Approximate values from a learned model for real and hypothetical materials.

According to ML-r2SCAN+rVV10, amorphous Zr63Zn25Nb12 oxide (remark: a learned potential made the glass) has a formation energy per atom of -3.2 eV/atom.
According to ML-r2SCAN+rVV10, Al24.6Ca14.8Si3O57.6 glass (remark: a learned potential made the glass) has a formation energy per atom of -3.3 eV/atom.
According to ML-r2SCAN+rVV10, Al21.1Ta13.5O65.4 glass (remark: a learned potential made the glass) has a formation energy per atom of -3.1 eV/atom.
At the ML-r2SCAN+rVV10 level, germanium-silicon-selenium glass (19 at.% Ge, 33 at.% Si and 48 at.% Se) (remark: a learned potential made the glass) shows a formation energy per atom of -0.2 eV/atom.
According to ML-r2SCAN+rVV10, K29.6Bi12.6Zr8O49.7 glass (remark: a learned potential made the glass) has a formation energy per atom of -2.1 eV/atom.
At the ML-r2SCAN+rVV10 level, selenium-sulfur glass (92 at.% Se and 8 at.% S) (remark: a learned potential made the glass) shows a formation energy per atom of 0.1 eV/atom.
According to ML-r2SCAN+rVV10, B16.8Sc12.8Al10.4O60 glass (remark: a learned potential made the glass) has a formation energy per atom of -3.1 eV/atom.
At the ML-r2SCAN+rVV10 level, amorphous Nb42Sr38Hf13Bi7 oxide (remark: a learned potential made the glass) shows a formation energy per atom of -3.1 eV/atom.
At the ML-r2SCAN+rVV10 level, Zn28.1Bi11.6Ge4.9O55.4 glass (remark: a learned potential made the glass) shows a formation energy per atom of -1.5 eV/atom.
According to ML-r2SCAN+rVV10, Zr29.9Hf6.1O48N16 glass (remark: a learned potential made the glass) has a formation energy per atom of -3.1 eV/atom.
At the ML-r2SCAN+rVV10 level, Si26Sr6.3B5Al4.6O29.1N29.1 glass (remark: a learned potential made the glass) shows a formation energy per atom of -2.0 eV/atom.
According to ML-r2SCAN+rVV10, amorphous Ge97Si3 oxide (remark: a learned potential made the glass) has a formation energy per atom of -1.7 eV/atom.